Estimates, from a fitted model

# ML-estimated polycrystalline shear modulus [GPa]
orthorhombic Cd2SiH2O5 (#44): 27.4
MnNi1.75Sb0.9Te0.1: 34.5
Ce0.8Sm0.2: 15.2
C2Co3: 94
MoAsTe: 57
tetragonal SrLa2Al2O7 (#139): 98
NaErSe2O8 (P21/m): 30.3
Nb3.75Ge0.25: 43.3